# Values estimated by a neural network for possibly hypothetical materials (not first-principles results)

Crystal & Theory & Remark & Formation energy [eV/atom] \\
\hline
amorphous Al56Mo44 oxide & ML-r2SCAN+rVV10 & a learned potential made the glass & -2.73 \\
glassy aluminum-titanium-nitrogen-oxygen (56 at.% Al, 8 at.% Ti, 29 at.% N and 7 at.% O, density 2.915 g/cm³) & ML-r2SCAN+rVV10 & a learned potential made the glass & -1.14 \\
amorphous B74Nb17Rb9 oxide & ML-r2SCAN+rVV10 & a learned potential made the glass & -2.60 \\
melt-quenched amorphous titanium-zirconium-cobalt (68 at.% Ti, 19 at.% Zr and 13 at.% Co) & ML-r2SCAN & a learned potential made the glass & 0.03 \\